Properties predicted by machine learning for possibly hypothetical materials (not calculations)

Q: What does ML-r²SCAN+rVV10 give for P8H6Cl2CuAs2 (C2/m)?
A: The shear modulus is 7.7 GPa.

Q: What does ML-r²SCAN+rVV10 give for Ba3GeCl2 (C2/m)?
A: The shear modulus is 13.5 GPa.

Task: estimate the ML-DFT-r2SCAN result for Au3Al (P-4m2).
Answer: shear modulus 26.3 GPa

Task: estimate the ML-r²SCAN+rVV10 result for Si3GeMo2P12 (Imm2).
Answer: shear modulus 90 GPa

Task: estimate the ML-DFT-r2SCAN result for Ca6NiCu (P-31c).
Answer: shear modulus 11.7 GPa

Q: What does ML-DFT-r2SCAN give for SrIrPdGe2 (P3m1)?
A: The shear modulus is 34.7 GPa.

Q: What does ML-r²SCAN+rVV10 give for Rb3UNp3S8 (R-3m)?
A: The shear modulus is 23.2 GPa.

Task: estimate the ML-r²SCAN+rVV10 result for V2Ti2O7 (P-1).
Answer: shear modulus 81 GPa